A fitted model's guesses (not simulated directly)

* amorphous Ta86Ti14 oxide: ML-r2SCAN meta-GGA (remark: a learned potential made the glass) ε_s 20
* a-La34.4Zr4.7O60.9: ML-r2SCAN meta-GGA (remark: a learned potential made the glass) ε_s 27
* amorphous Al18As56Te26: ML-r2SCAN meta-GGA (remark: a learned potential made the glass) ε_s 17
* a-In38.1Sn1.6O60.3: ML-r2SCAN meta-GGA (remark: a learned potential made the glass) ε_s 16
* a-Zn18.3Al10.7In8.5Hf5.1O57.4: ML-r2SCAN meta-GGA (remark: a learned potential made the glass) ε_s 13
* a-Si29.1Zr6.4B2.3O37.3N24.9: ML-r2SCAN meta-GGA (remark: a learned potential made the glass) ε_s 8
* amorphous Mn81La19 oxide: ML-r2SCAN meta-GGA (remark: a learned potential made the glass) ε_s 15
* amorphous tin-selenium-sulfur (27 at.% Sn, 68 at.% Se and 5 at.% S): ML-r2SCAN meta-GGA (remark: a learned potential made the glass) ε_s 14
* amorphous aluminum-carbon-oxygen (54 at.% Al, 37 at.% C and 9 at.% O, ρ = 1.909 g/cm³): ML-r2SCAN meta-GGA (remark: a learned potential made the glass) ε_s 11
* a-Zr28.9Mg17O13N41.2: ML-r2SCAN meta-GGA (remark: a learned potential made the glass) ε_s 24
* amorphous Te84Bi16 oxide: ML-r2SCAN meta-GGA (remark: a learned potential made the glass) ε_s 24
* amorphous Ti79Nb21 oxide: ML-r2SCAN meta-GGA (remark: a learned potential made the glass) ε_s 31